{"formula": "Ba3CoRu2O9", "sg": "Cmcm, no. 63", "xc": "ML-r2SCAN+U", "spacing of the two lowest conduction bands in the spin channel of the CBM [eV]": 0.00}
{"formula": "Cr(SO4)2", "sg": "R3, no. 146", "xc": "ML-r2SCAN+U", "bulk modulus divided by modulus of rigidity": 1.61}
{"formula": "SrBe2Si2O7", "sg": "Pmn21", "xc": "ML-DFT (r2SCAN)", "electron effective mass m_e* along the c direction [m_e]": 0.49}
{"formula": "Ta2Te3As", "sg": "P-42_1m, no. 113", "xc": "ML-r2SCAN+rVV10", "cell volume per atom [Å³ per atom]": 24.7}